Surrogate-model predictions

A complex of an In atom occupying a Hf site and a Re_Hf substitution in monoclinic HfO2 was studied in surrogate HSE06 (remark: shallow levels aren't counted), where its ε(0/-1) measured down from the conduction band edge equals 1.74 eV.

In substituting for P paired with a Zr atom occupying an In site in zinc-blende InP was studied in ML-predicted HSE06 (remark: shallow levels aren't counted), where its thermodynamic +2/+1 level above the valence band equals 0.17 eV.

Within surrogate HSE06, a complex of Cu on the B site and Sr at a B site in h-BN [P63/mmc] (remark: shallow levels aren't counted) is found to have a E(+1/0) − E_VBM of 1.07 eV.

The Fe_Si-S_O complex in α-quartz SiO2 [P3221] was studied in surrogate HSE06 (remark: shallow levels aren't counted), where its transition level above valence band (0/-1) equals 3.51 eV.

Ag on Al's site next to Fe on Al's site in α-Al2O3 [R-3c] was studied in surrogate HSE06, where its binding energy (positive if they attract) (between neutral defects) equals 0.79 eV.

B on Si's site next to Be on Si's site in 3C-SiC was studied in surrogate HSE06, where its binding energy (attraction positive) for B_Si(-1) + Be_Si(0) → B_Si–Be_Si(-1) equals 0.54 eV.

Within ML-estimated HSE06, sulfur substituting for silicon paired with an extra, interstitial nickel atom in silicon (remark: shallow levels aren't counted) is found to have a +1/0 thermodynamic level (from VBM) of 0.68 eV.

Within surrogate HSE06, Ga on Zn's site next to interstitial Co in zinc-blende ZnS is found to have a binding energy of the neutral pair of 1.13 eV.

The Al_Sn-Mn_i complex in rutile SnO2 was studied in ML-predicted HSE06 (remark: shallow levels aren't counted), where its transition level above valence band (+2/+1) equals 1.81 eV.

Within surrogate HSE06, a complex of Mg at a site normally held by Ge and the Cl interstitial at nearest-neighbour separation in quartz-type GeO2 (remark: shallow levels aren't counted) is found to have a transition level above valence band (-1/-3) of 5.15 eV.

Ti at a site normally held by Y adjacent to substitutional Ta on the Y site in bixbyite Y2O3 was studied in ML-estimated HSE06 (remark: shallow levels aren't counted), where its ε(+2/+1) above the valence band maximum equals 4.24 eV.

Within ML-predicted HSE06, the nearest-neighbour configuration of Br at a site normally held by As and an empty As lattice site in zinc-blende GaAs [F-43m] (remark: shallow levels aren't counted) is found to have an energy of the +1/-1 transition below the conduction band bottom of 0.17 eV.

N in interstitial configuration in charge state -1 in zinc-blende GaP was studied in ML-estimated r2SCAN, where its diffusion barrier equals 1.47 eV.

Si on the Zr site paired with a Zr vacancy in the -4 charge state in ZrO2 [P42/nmc] (tetragonal) was studied in surrogate r2SCAN, where its kinetic barrier to long-range diffusion equals 3.2 eV.

Within ML-predicted HSE06, Sn on C's site next to vanadium (V, which isn't a vacancy) on C's site in C [Fd-3m] (remark: shallow levels aren't counted) is found to have an E(0/+) - E_VBM of 2.69 eV.

Ge on Si's site next to Sr on Si's site in HfSiO4 [I41/amd] was studied in ML-estimated HSE06 (remark: shallow levels aren't counted), where its ε(+3/+2) − E_V equals 0.16 eV.